# Predictions of a model fitted to DFT (not simulated directly)

We ran ML-r²SCAN on AgMg2InS4 (Pmn21, No. 31) and found that its optical dielectric constant calculated with r2SCAN is 4.73.

When CuGe7V8O32 (Cm) is calculated with ML-r²SCAN+U and HSE06, the high-frequency relative permittivity is 5.43.